Estimates, from a fitted model

For each compound: ML-estimated mean atomic volume [Å³]; ML-estimated temperature of fusion [K]; ML-estimated enthalpy of formation from the elements [eV/atom]; ML-estimated linear thermal expansion coefficient [10⁻⁶/K]; ML-estimated bulk modulus B [GPa]
Ca6Br2HO6 (space group R-3) 16.24, 1726, -2.95, 16.2, 66
Na4Mo2P2S2O15 13.98, 821, -2.07, 20.7, 34.3
Pb0.86Sn0.6Se0.4Te0.14 29.8, 738, -0.27, 20.0, 37.6
LiOH12As4 12.82, 401, -0.20, 25.7, 11.0
PbYBiO4 16.76, 1346, -2.13, 11.5, 49.8
Y16Mg13 28.1, 1153, -0.12, 15.7, 43.4
Ba3Ti6O12N2 13.18, 1813, -3.08, 10.8, 119
K2Gd2Sb2S9 25.7, 1067, -1.22, 19.2, 30.5
Ag2NiSiO4 (space group Pmn21) 12.39, 1274, -1.55, 8.6, 101
Lu3GaN 19.30, 2063, -1.08, 9.3, 110
AsH10I4NO2Sc2 18.24, 631, -0.94, 23.2, 14.2
CaTbCoO4 11.77, 2013, -2.83, 10.5, 153
Rb4PdBr6 35.8, 729, -1.58, 37.3, 13.7
LiNbN2 10.52, 1721, -1.08, 12.8, 145
K2NiNO2F5 (space group Cmcm) 14.53, 634, -1.90, 30.8, 24.5
PrAl3H12 10.79, 722, -0.17, 13.1, 31.0